# Neural-network predictions for real and hypothetical materials (not simulated directly)

## ErIr3B2 (space group P6/mmm)
ML-r2SCAN results
shear modulus: 136 GPa

## β-Al$_{0.75}$Ga$_{1.25}$O$_{3}$/β-Al$_{1.5}$In$_{0.25}$Ga$_{0.25}$O$_{3}$ heterojunction, coherently strained to (010)-oriented β-Al$_{0.25}$In$_{0.5}$Ga$_{1.25}$O$_{3}$
an ML model of a dielectric-dependent hybrid + spin-orbit coupling results
remark: this method failed a lab check
hole barrier from the first layer into the second: 0.25 eV

## TiGe53 (space group F-43m)
ML-HSE06 results
estimated band gap: 0.72 eV

## Sr$_{2}$ZnGe$_{3}$(PO$_{4}$)$_{6}$ (space group P1)
ML-HSE06 results
estimated band gap: 6.15 eV

## TeAgAl$_{14}$ (001) (space group P2/m)
ML-RPBE results
adsorption energy of H by RPBE: 0.31 eV

## YInF$_{6}$ (100) (space group Fm$\bar{3}$m)
ML-r2SCAN results
surface energy: 0.64 J/m²

## single-layer MoS$_{2}$/VN(100) interface
ML-r2SCAN+rVV10 results
unrelaxed work of separation: 0.68 J/m²

## Sr$_{3}$Ti$_{2}$O$_{7}$ (space group I4/mmm)
ML-r2SCAN results
hole mass: 2.30 m_e

## Cmcm ZrSi2(010) on P21/m HfSe3(001)
ML-r2SCAN+rVV10 with HSE06 band edges results
remark: this method failed a lab check
electron barrier: 0.06 eV

## P solute in Ti at 850 K
ML-r2SCAN results
free energy of segregation to grain boundaries: -0.66 eV

## ScHf$_{2}$In$_{3}$ (space group P4/mmm), paired In-on-Sc and Sc-on-In antisites, charge: 0
ML-r2SCAN results
energy to exchange two nearby atoms: 1.34 eV

## HfTi$_{2}$Ta (space group P4/mmm)
ML-r2SCAN results
estimated band gap: 0.00 eV

## MgCd$_{3}$Se$_{4}$ (space group P$\bar{4}$3m), at 300 K
ML-r2SCAN results
isotopically pure lattice thermal conductivity: 5.3 W/(m K)

## Cu$_{2}$ZnSnS$_{2}$Se$_{2}$ (space group Fmm2)
ML-r2SCAN+rVV10 results
remark: without LO-TO splitting
highest zone-center phonon frequency: 313 cm⁻¹

## ScAl$_{3}$ in contact with 3C-SiC(110)
ML-r2SCAN with HSE06 band edges results
remark: this method failed a lab check
electron barrier: 0.60 eV

## Li$_{12}$Ac$_{3}$P$_{7}$ (space group I$\bar{4}$2m), lithium hopping between interstitial positions, ion charge: 3, path: the easiest
ML-r2SCAN+rVV10 on a learned potential's paths results
migration barrier: 0.47 eV

## non-crystalline Y$_{0.39}$Sr$_{0.36}$Hf$_{0.25}$O$_{1.445}$
ML-r2SCAN+rVV10 results
remark: a learned potential made the glass
formation energy: -3.58 eV/atom

## Ga$_{7}$Pt$_{2}$ (space group Amm2)
ML-r2SCAN results
formation energy: -0.34 eV per atom

## BaCaO2 (space group #62)
ML-HSE06 results
estimated band gap: 4.24 eV

## SrHfO$_{3}$/KNbO$_{3}$ heterojunction, coherently strained to (001)-oriented SrTiO$_{3}$
an ML model of a dielectric-dependent hybrid + spin-orbit coupling results
remark: this method failed a lab check
hole barrier from the first layer into the second: -0.25 eV

## Mg solute in Ti at 800 K
ML-r2SCAN results
free energy of segregation to grain boundaries: -0.17 eV

## CaPt$_{2}$S$_{3}$ (space group P4$_{1}$2$_{1}$2), S$_{\mathrm{i}}$, in the growth that favours it most
ML-r2SCAN with HSE06 band edges results
remark: further charges may be stable
formation energy with Fermi level in mid gap: 1.51 eV

## Ta$_{4}$InZn$_{2}$ (space group Cmmm), neutral V$_{\mathrm{Zn}}$, Zn-rich
ML-r2SCAN results
formation energy: 2.10 eV

## HgZnOSe (space group Pca2$_{1}$), neutral V$_{\mathrm{Zn}}$, Zn-rich
ML-r2SCAN results
formation energy: 3.68 eV